Estimated by a model fitted to DFT

## Fd-3m HfW2(111) on P4/mcc NbTe4(111)
ML-r2SCAN+rVV10 results
work of interfacial separation: 3.5 J/m^2

## cubic Pd3Sn (100) on a cubic Ti2C (100) substrate
ML-r2SCAN+rVV10 results
work of interfacial separation: 3.67 J/m^2

## orthorhombic HfSi (001) on a tetragonal CuGaSe2 (101) substrate
ML-r2SCAN+rVV10 results
remark: this method failed a lab check: work of separation
work of interfacial separation: 1.59 J/m^2

## triclinic Te3SeO8 (001) on an orthorhombic LiC (101) substrate
ML-r2SCAN+rVV10 results
work of interfacial separation: 0.4 J/m^2

## Ca(001) on NaTaO3(010) (orthorhombic perovskite structure)
ML-r2SCAN+rVV10 results
remark: this method failed a lab check: a work of adhesion's change between two substrates
work of separation (WoS): 1.05 J/m^2

## C2/c BiO2(100) on R-3m Ba3As2O8(0001)
ML-r2SCAN+rVV10 results
work of interfacial separation: 0.75 J/m^2

## cubic LuS (100) on a tetragonal Co2B (211) substrate
ML-r2SCAN+rVV10 results
work of interfacial separation: 2.95 J/m^2

## Fm-3m Rh2P(110) on R-3m CaCN2(11-20)
ML-r2SCAN+rVV10 results
remark: this method failed a lab check: work of separation
work of interfacial separation: 0.86 J/m^2

## monoclinic GdNbO4 (110) on a rhombohedral MgAl2Se4 (0001) substrate
ML-r2SCAN+rVV10 results
work of interfacial separation: 0.35 J/m^2

## cubic NaBr (110) on a cubic GaAs (110) substrate
ML-r2SCAN+rVV10 results
work of interfacial separation: 0.6 J/m^2

## rhombohedral Bi (01-12) on a cubic Ni (111) substrate
ML-r2SCAN+rVV10 results
work of interfacial separation: 2.47 J/m^2

## Pm-3m TmMg(100) on Pnma YCrO3(001)
ML-r2SCAN+rVV10 results
remark: this method failed a lab check: work of separation
work of interfacial separation: 3.2 J/m^2

## P63/mmc Ti(10-10) on Pmmn Ag3Sn(021)
ML-r2SCAN+rVV10 results
work of interfacial separation: 3.3 J/m^2

## tetragonal TaRu (101) on a cubic SiC2N4 (110) substrate
ML-r2SCAN+rVV10 results
remark: this method failed a lab check: work of separation
work of interfacial separation: 1.16 J/m^2

## P6/mmm YCu5(0001) on Pa-3 PdAs2(111)
ML-r2SCAN+rVV10 results
work of interfacial separation: 2.93 J/m^2

## Fm-3m ErSb(100) on F-43m TbNiSb(110)
ML-r2SCAN+rVV10 results
remark: this method failed a lab check: work of separation
work of interfacial separation: 1.53 J/m^2